Wherever a method is named below, the value is a machine-learned estimate of what it would give, not a calculation or measurement. Some random noise has been added.

The surrogate r²SCAN functional places the energy of segregation (dopant at the optimal interface site minus dopant in the semiconductor) for an interstitial Cr atom at the Si (100) face beneath a layer of a-HfO2 (remark: an idealized interface; a learned potential made the glass) at 0.1 eV.
The surrogate r²SCAN best-site segregation energy for the Fe_i defect sitting between the NbB film and the Si (100) surface (remark: an idealized interface) is about -2.3 eV.
Modelling Sb at a site normally held by Si at the buried interface of ZrGe2-covered SiGe (110) (remark: an idealized interface) with surrogate r²SCAN, one finds that the interfacial segregation energy (energy at the preferred interface site, taking the semiconductor interior as zero) is about -0.9 eV.
The short answer is that the surrogate r²SCAN segregation energy for a single Pt interstitial at the interface between C49-TiSi2 and Ge (111) (remark: an idealized interface) is about -2.2 eV.
For interstitial Ag located at the Si (100)/Hf5Ge3 boundary (remark: an idealized interface), the surrogate r²SCAN bulk-to-interface transfer energy (dopant energy at the best interface site minus that in the semiconductor) is -2.33 eV.
We report the surrogate r²SCAN interfacial segregation energy (energy at the preferred interface site, taking the semiconductor interior as zero) for an interface between Rh (fcc) and Si (111) containing B substituting for Si (remark: an idealized interface) as -0.49 eV.
Turning to a single N atom replacing Si at the SiGe (100) face beneath a layer of Pt3Si (remark: an idealized interface), the surrogate r²SCAN segregation energy (dopant energy at the best interface site minus that inside the semiconductor) amounts to -1.69 eV.
The entry for Ni at an interstitial site at the junction of Cr (bcc) and Si (111) (remark: an idealized interface) records the surrogate r²SCAN segregation energy (dopant energy at the best interface site minus that inside the semiconductor) as -2.1 eV.
Our surrogate r²SCAN estimate of the segregation energy (negative when the best interface site is more stable than a site inside the semiconductor) for a single Co interstitial at the NbGe2/SiGe (110) interface (remark: an idealized interface) is -2.4 eV.
Q: What is the surrogate r²SCAN bulk-to-interface transfer energy (dopant energy at the best interface site minus that in the semiconductor) for Zn substituting for Si at the junction of IrSn and Si (100) (remark: an idealized interface)? A: -2.1 eV.
